Properties predicted by machine learning for known or invented materials (not simulated directly)

We ran ML-r2SCAN+rVV10 with HSE06 band edges on R-3m RbNdO2(10-14) on P2/c InTaO4(110) (remark: 4f levels left out) and found that its valence offset (film less substrate) is 1.35 eV.

When F-43m ZnSe(110) on P-4m2 AlInP2(001) [zincblende (100)] is calculated with ML-r2SCAN+rVV10 with HSE06 band edges, the valence offset (film less substrate) is -0.28 eV.

We ran ML-r2SCAN+rVV10 with HSE06 band edges on orthorhombic CaTiO3(010) on trigonal Si3N4(10-10) and found that its valence offset (film less substrate) is -1.56 eV.

When I4/m CsAgO(110) on P-4m2 InGaP2(100) [zincblende (110)] is calculated with ML-r2SCAN+rVV10 with HSE06 band edges, the valence offset (film less substrate) is -0.44 eV.

When orthorhombic LaAsTe(101) on zircon-type HfSiO4(101) is calculated with ML-r2SCAN+rVV10 with HSE06 band edges, the valence offset (film less substrate) is 3.88 eV.

When rhombohedral SnSb2Te4(0001) on cubic Si(100) is calculated with ML-r2SCAN+rVV10 with HSE06 band edges, the valence offset (film less substrate) is 0.45 eV.

We ran ML-r2SCAN+rVV10 with HSE06 band edges on fluorite CaF2(110) on monoclinic PbTi3O7(001) and found that its valence offset (film less substrate) is -3.34 eV.

We ran ML-r2SCAN+rVV10 with HSE06 band edges on orthorhombic BaNb2O6(001) on orthorhombic ThS2(100) and found that its valence offset (film less substrate) is -2.34 eV.

We ran ML-r2SCAN+rVV10 with HSE06 band edges on Im-3 IrAs3(100) on Pm-3m BaTiO3(100) and found that its valence offset (film less substrate) is 3.21 eV.

We ran ML-r2SCAN+rVV10 with HSE06 band edges on monoclinic Y2Si2O7(110) on cubic NaBr(100) and found that its valence offset (film less substrate) is -0.77 eV.

We ran ML-r2SCAN+rVV10 with HSE06 band edges on orthorhombic LaScO3(100) on cubic Ba2MgWO6(110) and found that its valence offset (film less substrate) is 0.14 eV.

We ran ML-r2SCAN+rVV10 with HSE06 band edges on cubic RbI(110) on tetragonal Dy2O2Te(103) (remark: 4f levels left out) and found that its valence offset (film less substrate) is -2.29 eV.

We ran ML-r2SCAN+rVV10 with HSE06 band edges on hexagonal CaAgP(10-10) on tetragonal CuGaSe2(110) and found that its valence offset (film less substrate) is 1.00 eV.

We ran ML-r2SCAN+rVV10 with HSE06 band edges on Fm-3m K2Te(110) on R-3 CaSnO3(10-14) and found that its valence offset (film less substrate) is 2.14 eV.

When zinc-blende AlSb(110) on cubic BaSnO3(100) is calculated with ML-r2SCAN+rVV10 with HSE06 band edges, the valence offset (film less substrate) is 2.87 eV.

We ran ML-r2SCAN+rVV10 with HSE06 band edges on rhombohedral GeSb2Te4(0001) on K2NiS2(013) (Immm) and found that its valence offset (film less substrate) is 0.62 eV.